Estimated by a model fitted to DFT

## TiSi2 (Fddd), Sr hopping via vacancies, C54, on Si's site, paired with a vacancy of Si
ML-predicted r2SCAN results
migration enthalpy: 1.96 eV

## ZrSiO4 (I41/amd), C_O + V_O complex, q = 0, zircon-type
ML-estimated r2SCAN results
hopping barrier for long-range diffusion: 2.26 eV

## polar orthorhombic HfO2, Li at a site normally held by Hf with B substituting for Hf as its nearest neighbour
ML-HSE06 results
binding energy (positive if they attract) (B_Hf(+1) + Li_Hf(0) → B_Hf–Li_Hf(+1)): 1.72 eV

## α-quartz SiO2 (P3221), Ag at a site normally held by Si next to an interstitial Cu atom
ML-predicted HSE06 results
remark: shallow levels aren't counted
depth of the +1/0 level below the CBM: 5.75 eV

## alpha-GaN, complex of a H atom at an interstitial site and an extra, interstitial Mn atom
surrogate HSE06 results
pair binding energy at total charge +2: 0.27 eV

## zinc-blende GaAs (F-43m), interstitial Cr paired with the N-on-As substitution at nearest-neighbour distance
ML-predicted HSE06 results
binding energy (positive if they attract) (N_As(0) + Cr_i(+2) → N_As–Cr_i(+2)): 0.13 eV

## bixbyite In2O3, V_In vacancy paired with a Cu_i interstitial
ML-HSE06 results
remark: shallow levels aren't counted
(+2/+1) level measured from the valence band maximum: 0.96 eV

## MgO (Fm-3m), substitutional P on the O site with the K_i defect as its nearest neighbour
estimated HSE06 results
pair binding energy (P_O(+3) + K_i(+1) → P_O–K_i(+4)): -0.66 eV

## Y2O3 (Ia-3), Ti migration by the interstitial mechanism, bixbyite, charge +3
ML-predicted r2SCAN results
long-range migration barrier: 1.96 eV

## wurtzite AlN (P63mc), complex of W at an Al site and an Y_Al substitution
ML-predicted HSE06 results
remark: shallow levels aren't counted
-1/-2 ionization level above the VBM: 5.35 eV

## 4H-SiC, complex of a K_C substitution and O replacing a Si atom
ML-estimated HSE06 results
equilibrium binding energy at the valence band's top: 1.92 eV

## bulk 2H-MoS2, Mg substituting for Mo immediately neighbouring one F atom in place of a host S atom
surrogate HSE06 results
pair binding energy for a Fermi level at mid-gap: 1.98 eV

## bulk 2H-WS2, Ta-on-W substitution as a nearest neighbour of Sc at a site normally held by W
surrogate HSE06 results
binding energy (positive if they attract) (between neutral defects): -0.17 eV

## β-Ga2O3 (C2/m), P_Ga substitution paired with a C atom at an interstitial site
surrogate HSE06 results
charge-neutral pair binding energy: 1.7 eV

## bixbyite Sc2O3, complex of Mo at a Sc site and an extra, interstitial H atom
ML-HSE06 results
remark: shallow levels aren't counted
E(-1/-2) − E_VBM: 5.34 eV

## zinc-blende GaSb (F-43m), nearest-neighbour pair of the Be-on-Ga substitution and an extra Cl atom between lattice sites
ML-predicted HSE06 results
remark: shallow levels aren't counted
E(-1/-2) − E_VBM: 0.67 eV

## SnO2, C atom at an interstitial site [+2], rutile
estimated HSE06 results
migration enthalpy: 1.32 eV

## Hf0.5Zr0.5O2 in hafnia's polar orthorhombic form, with Hf and Zr in alternate (001) planes, single B atom replacing Hf with one Sc atom in place of a host Hf atom as its nearest neighbour
ML-estimated HSE06 results
fixed-charge binding energy (q = -2): 0.02 eV

## monoclinic ZrO2 (P21/c), complex of Mg on the Zr sublattice and the Y_Zr substitutional defect at nearest-neighbour separation
ML-HSE06 results
binding energy, neutral complex from neutral partners: 0.94 eV

## ZnSe (F-43m), Be migration by the vacancy mechanism, zinc-blende, on Zn's site, paired with a vacancy of Zn, charge -2
ML-predicted HSE06 results
energy barrier for diffusion (excluding formation): 1.47 eV

## zincite (ZnO), C_i-Ni_i pair
ML-estimated HSE06 results
neutral-state association energy: 0.69 eV

## cubic AlAs, Ag on Al's site next to B on Al's site
ML-predicted HSE06 results
pair binding energy at total charge -2: 0.16 eV

## anatase TiO2, As on O's site next to Sn on Ti's site
ML-predicted HSE06 results
Fermi-level-dependent binding energy at the conduction band's bottom: 0.15 eV

## hafnon, HfSiO4, Ga in place of one Hf atom paired with substitutional Y on the Hf sublattice
surrogate HSE06 results
remark: shallow levels aren't counted
-2/-4 ionization level above the VBM: 6.91 eV